Sn7Te10 (R-3m), (0001) surface
functional: ML-r2SCAN+rVV10
work function: 5.1 eV

C7H9CoNO7 (P-1)
functional: ML-HSE06
estimated band gap: 3.5 eV

MgTi4(PO4)6 (R-3), neutral O vacancy, O-rich
functional: ML-r2SCAN
formation energy: 4.6 eV

NbTlO<sub>4</sub> (010) (Cc, #9)
functional: ML-r2SCAN
ionization energy: 7.2 eV

K(110) deposited on litharge-type PbO(001)
functional: ML-r2SCAN+rVV10
remark: this method failed a lab check
work of separation: 0.2 J/m²

body-centered cubic ruthenium metal (110)
functional: ML-r2SCAN
work function: 4.6 eV

amorphous Te<sub>0.42</sub>P<sub>0.35</sub>Sb<sub>0.23</sub>
functional: an ML model of a learned potential
density: 5.4 g/cm³

ZrTi15O32 (I-4m2), temperature: 300
functional: ML-r2SCAN
mean lattice thermal conductivity with one isotope of each element at 300 K by the Boltzmann equation in r2SCAN: 3 W/(m K)

Re<sub>2</sub>MnBaN<sub>6</sub> (Amm2, #38)
functional: ML-r2SCAN
phonon-limited resistivity at 300 K: 148 μΩ cm

C8H4N4O2Pb (C2221), (001) surface, from the bulk band edges
functional: ML-r2SCAN+rVV10
ionization energy: 6.5 eV

single-layer GeSe contacted by Cu(111)
functional: ML-r2SCAN+rVV10
unrelaxed work of separation: 1.2 J/m²

amorphous lanthanum silicon oxynitride (La<sub>0.81</sub>Si<sub>0.19</sub>O<sub>0.748</sub>N<sub>0.564</sub>)
functional: ML-r2SCAN with HSE06's shift
remark: a learned potential made the glass; this method failed a lab check
estimated Tauc gap: 3.1 eV